Properties predicted by machine learning for real and hypothetical materials:

Calculations on Sr₃P₂ in #122 with ML-r2SCAN+rVV10 (remark: without LO-TO splitting) yield a top optical phonon of 250 cm-1.
Calculations on Li₂BiPuO₆ in #84 with ML-DFT-r2SCAN (remark: without LO-TO splitting) yield a top optical phonon of 723 cm-1.
With ML-DFT-r2SCAN, we obtain for Li2SiWO6 in Pnn2 (remark: without LO-TO splitting) a top optical phonon of 1060 cm-1.
Calculations on RaAs₂B₂O₇ in #8 with ML-DFT-r2SCAN (remark: without LO-TO splitting) yield a top optical phonon of 1294 cm-1.
Calculations on Ta₃Mn₉S₁₆ in #12 with ML-DFT-r2SCAN (remark: without LO-TO splitting) yield a top optical phonon of 369 cm-1.
With ML-DFT-r2SCAN, we obtain for SrSbAsO₆ in #149 (remark: without LO-TO splitting) a top optical phonon of 705 cm-1.
Calculations on Ca2NiF8 in C2/m with ML-DFT-r2SCAN (remark: without LO-TO splitting) yield a top optical phonon of 666 cm-1.
Calculations on K₃Mn₂Cl₇ in #139 with ML-r2SCAN+U (remark: without LO-TO splitting) yield a top optical phonon of 275 cm-1.
Calculations on SrLaAuS3 in P21/m with ML-r2SCAN+rVV10 (remark: without LO-TO splitting) yield a top optical phonon of 281 cm-1.
With ML-DFT-r2SCAN, we obtain for Li₃La₂LuSe₆ in #87 (remark: without LO-TO splitting) a top optical phonon of 283 cm-1.
Calculations on MgSi₂O₅ in #60 with ML-DFT-r2SCAN (remark: without LO-TO splitting) yield a top optical phonon of 1211 cm-1.
Calculations on Sc2Al3Fe4Ni4O8 in P1 with ML-DFT-r2SCAN (remark: without LO-TO splitting) yield a top optical phonon of 671 cm-1.
With ML-DFT-r2SCAN, we obtain for Ca4Cd2P6O21 in P-1 (remark: without LO-TO splitting) a top optical phonon of 1207 cm-1.
With ML-r2SCAN+rVV10, we obtain for Sr(CH₄OSe₂)Cl·H₂O in #5 (remark: without LO-TO splitting) a top optical phonon of 3775 cm-1.
Calculations on Ta₂Sb₂S₇ in #44 with ML-r2SCAN+rVV10 (remark: without LO-TO splitting) yield a top optical phonon of 415 cm-1.
With ML-DFT-r2SCAN, we obtain for Ag₄MnBi₂S₆ in #14 (remark: without LO-TO splitting) a top optical phonon of 294 cm-1.